Q: What does ML-r²SCAN+rVV10 with HSE06 band edges give for CdS(111)A [F-43m] covered by BaSnF6(11-20) [R-3]?
A: The valence-band offset (BaSnF6 minus CdS) is -5.03 eV.

Task: estimate the ML model of a dielectric-dependent hybrid + spin-orbit coupling result for the BaTiO3/LaAl0.5Sc0.5O3 interface grown on KTaO3(001) (remark: this method failed a lab check).
Answer: valence-band offset (BaTiO3 minus LaAl0.5Sc0.5O3) 0.28 eV